CsCuF3 is characterized by a room-temperature ML-estimated second-order elastic constant C11 of 61 GPa.
Example 2.3. orthorhombic CsAl5O8 (Pbca) has an ML-estimated formation enthalpy of -3.4 eV/at..
The ML-estimated longitudinal sound velocity of tetragonal SrFe2As0.84P1.16 (I4/mmm) is generally given as 4500 m/s.
Parameter used for Ti0.9Mo0.1B2 — ML-estimated modulus of compression: 250 GPa